Estimates, from a fitted model

For each compound: ML-estimated Debye temperature [K]; ML-estimated volume per atom V₀ [Å³]; ML-estimated thermal conductivity k [W/(m K)]
Na2PdSe3 (C2/m, No. 12): 190, 23, 1.27
BaTl2P2: 190, 28, 1.84
SmTbDyHoErNi5: 220, 20, 16.2
LaCu3Ge2: 320, 17.1, 18.4
CuTe3I: 150, 32, 0.91
La2YbZn26InAg4: 290, 17.0, 21.9
K3SrZn12Ni2P11: 320, 19.5, 1.75
Pr5SnAs3: 240, 27, 3.72